At the ML-HSE06 level, triclinic Ca2GeC3N2O7 (space group P-1, triclinic) shows a net moment of 0.000 μB/atom. At the ML-r²SCAN level, tetragonal LaPd2Si2 (space group P4/nmm, tetragonal) shows a mean sound speed of 2.94 km/s.